Rough figures, taken from calculations and perturbed at random

| formula | symmetry | case | theory | remark | result |
|---|---|---|---|---|---|
| monoclinic HfO2 | P21/c | Ca on Hf's site next to La on Hf's site | approximate HSE06 hybrid DFT | the host may rearrange around Ca_Hf–La_Hf(-1); the host may rearrange around Ca_Hf(0) | association energy (isolated defects minus complex) for (Ca_Hf-La_Hf)[-1] from Ca_Hf[0] + La_Hf[-1] 0.58 eV |
| HfZrO4 | Pc | F on O's site next to a vacancy of Zr, an ordered alloy | approximate HSE06 hybrid DFT | F_O–v_Zr can rearrange into a lower defect; v_Zr can rearrange into a lower defect | association energy (isolated defects minus complex) for (F_O-V_Zr)[-1] from F_O[+1] + V_Zr[-2] 1.17 eV |